## Rb3Bi(PO4)2 [P-3m1]
ML-r²SCAN results
hole density of states mass: 6 m_e

## Mg₂InAlS₄ [I4̄2m]
ML-r²SCAN results
hole density of states mass: 3.2 m_e